Estimates, from a fitted model

ML-estimated energy gap [electron-volts]:
AgRhSe2, 0.52
ZrRb2SnS4, 1.92
LaEuTe3Cu, 1.29
orthorhombic Ca0.25Sr0.75AlBO4 [Ccc2, no. 37], 6.46
Ba3InP3, 1.07
Ge2Sb2Te4Se0.98S0.02, 0.59
KTaSe2O7, 4.52
Tl2LiWF6, 2.26